Approximate values from a learned model for known or invented materials (not calculations).

- C3H5N5Se6 in P-1: ML-HSE estimated E$_{gap}$ 1.8 eV
- Hg14O15 in P-1: ML-r2SCAN+U enthalpy of formation -0.4 eV atom⁻¹
- cubic Ar(110)/orthorhombic Ca$_{2}$Ge(100), fit 3: ML-r2SCAN+rVV10 (remark: this method failed a lab check) work of separation per unit area 0.1 J/m2
- Mo5Si3 in I4/mcm, (101) surface: an ML model of the study of adsorption in HSE06 (starting from r2SCAN's structures) ΔE_F* (HSE06) -1.5 eV